Surrogate-model predictions

Formula; System; Method; Migration barrier [eV]
3C-SiC; Co hopping between interstitial positions, charge state +1; surrogate r2SCAN meta-GGA; 2.76
zinc-blende CdTe; C hopping between interstitial positions, charge state +4; ML-HSE06 hybrid DFT; 1.3